Estimates from a network trained on simulations (not calculations):

crystal & functional & result \\
\hline
Cu₂HgSiTe₄(001)/BaSnO₃(110) stack & ML-r2SCAN+rVV10 with HSE06 band edges & VBO (Cu₂HgSiTe₄ − BaSnO₃) 2.70 eV \\
CdTe(100)/BP(100) stack & ML-r2SCAN+rVV10 with HSE06 band edges & VBO (CdTe − BP) -0.26 eV \\